{"compound": "Na4SrAs2", "space_group": "R-3m, No. 166", "system": "substitutional Sn impurity at the Sr site", "method": "ML-r²SCAN with HSE06 band edges", "remark": "further charges may be stable", "(0/-) thermodynamic transition level above the valence band edge [eV]": 1.36}
{"compound": "Sc2S3", "space_group": "C2/m, No. 12", "system": "substitutional Cl impurity at the S site", "method": "ML-DD-RSH-CAM", "remark": "further charges may be stable", "(0/-) thermodynamic transition level above the valence band edge [eV]": 2.63}
{"compound": "beta-SiB3", "system": "substitutional Ga impurity at the Si site", "method": "ML-DD-RSH-CAM", "remark": "further charges may be stable", "(0/-) thermodynamic transition level above the valence band edge [eV]": 1.06}
{"compound": "Cs5BiMo4O16", "space_group": "C2/c, No. 15", "system": "substitutional Cl impurity at the O site", "method": "ML-HSE", "remark": "further charges may be stable", "(0/-) thermodynamic transition level above the valence band edge [eV]": 4.33}
{"compound": "SrCuF4", "space_group": "I4/mcm", "system": "Pm on Cu's site", "method": "ML-r²SCAN with HSE06 band edges", "remark": "further charges may be stable; 4f levels left out", "(0/-) thermodynamic transition level above the valence band edge [eV]": 5.00}
{"compound": "SrO", "space_group": "Fm-3m, No. 225", "system": "substitutional C impurity at the O site", "method": "ML-HSE", "remark": "further charges may be stable", "(0/-) thermodynamic transition level above the valence band edge [eV]": 3.38}
{"compound": "Ca2C2O4", "space_group": "P21/c, No. 14", "system": "substitutional Cl impurity at the O site", "method": "ML-r²SCAN with HSE06 band edges", "remark": "further charges may be stable", "(0/-) thermodynamic transition level above the valence band edge [eV]": 3.78}
{"compound": "Cu2MgSiTe3S", "space_group": "Cm", "system": "Zn on Mg's site", "method": "ML-HSE", "remark": "further charges may be stable", "(0/-) thermodynamic transition level above the valence band edge [eV]": 1.74}